Properties predicted by machine learning for materials that may not exist (not simulated directly)

Calculations on SrYZn10 (Pmmm) with ML-DFT (r2SCAN) yield a small-sphere absorption in water over the 700–1350 nm range of 5.76 μm²/μm³. With ML-r2SCAN+U, we obtain for YVSiO5 (P21/c) a magnetization of 0.000 T.